Values estimated by a neural network for known or invented materials (not first-principles results)

Compound & Symmetry & Case & Theory & Remark & Result \\
\hline
C16H22N2O4S & P1 & - & ML-r2SCAN+rVV10 & - & shear modulus 5.3 GPa \\
MoN on Ga2AsP(110) & - & - & ML-DFT-r2SCAN & - & interface energy -1.98 J/m² \\
Li2RuNbO6 & P2/c & - & ML-r2SCANh & - & electronic permittivity 6.08 \\
Os (0001) coating on fluorite-type PbF2 (110) & - & - & ML-r2SCAN+rVV10 with HSE06 band edges & - & electron barrier 2.54 eV \\
CaPtMoO6 & P312 & (11-22)-oriented surface, from the bulk band edges & ML-r2SCAN+rVV10 & - & ionization potential 6.81 eV \\
PdGa contact on 6H-SiC (0001) & - & - & ML-DFT-r2SCAN & - & interface energy 1.75 J/m² \\
Mg2Ru2Si & C2/c & - & ML-DFT-r2SCAN & - & plasma frequency 2.14 eV \\
cubic Sc4C3 (110)/olivine-type Ca2GeO4 (010) heterojunction & - & - & ML-r2SCAN+rVV10 with HSE06 band edges & - & valence offset (film less substrate) 4.81 eV \\
hexagonal NiAs (10-10) on cubic CrN (100) & - & - & ML-r2SCAN+rVV10 with HSE06 band edges & this method failed a lab check & electron barrier 0.67 eV \\
Rb2MnI2Br4 & I4/mmm & - & ML-r2SCAN+U & - & energy of formation -1.24 eV per atom \\
junction between Sr0.5Pb0.5Zr0.75Ti0.25O3 and BaTiO3, pseudomorphic on PbTiO3(001) & - & - & an ML model of a dielectric-dependent hybrid with spin–orbit coupling & this method failed a lab check & electron barrier from the first layer into the second -0.94 eV \\
Cs3CH7 & Fmm2 & - & ML-DFT-r2SCAN & - & energy of formation -0.22 eV per atom \\
Y2SnSe4 & Cmc2_1 & - & ML-r2SCAN+rVV10 & - & shear modulus 23.0 GPa \\
P4/nmm PrOI(001) on Fm-3m Cu(100) & - & - & ML-r2SCAN+rVV10 & this method failed a lab check & work of separation 0.58 J/m² \\
tetragonal MoO2 (100) on monoclinic MgGeO3 (110) & - & - & ML-r2SCAN+rVV10 with HSE06 band edges & this method failed a lab check & electron barrier 1.47 eV \\
Co6GaGe & P4/mmm & - & ML-DFT-r2SCAN & - & shear modulus 84 GPa \\
Te solute in hcp Co at 450 K & - & - & ML-DFT-r2SCAN & - & free energy of segregation to grain boundaries -0.79 eV \\
C15H11IO2S & P-1 & - & an ML model of an optimally tuned hybrid with spin-orbit coupling & - & predicted band gap 4.69 eV \\
a-Zn17.1Ti13.4La10.2O59.3 & - & - & ML-r2SCAN+rVV10 & a learned potential made the glass & formation energy -2.87 eV/atom \\
Na15SnGe8P & Cmcm & - & ML-DFT-r2SCAN & - & mean electron mass 0.269 electron masses \\
HfPdAs & P-62m & (30-32)-oriented surface & ML-DFT-r2SCAN & - & surface energy 1.14 J/m² \\
amorphous Sr66Si28La6 oxide & - & - & ML-DFT-r2SCAN & a learned potential made the glass & formation energy -3.17 eV/atom \\
LiNaTiO3 & C2/c & - & ML-DFT-HSE06 & - & static permittivity 13.5 \\
CaPtGa2O5 & Pccn & - & ML-DFT-r2SCAN & - & electronic permittivity by r2SCAN 4.54 \\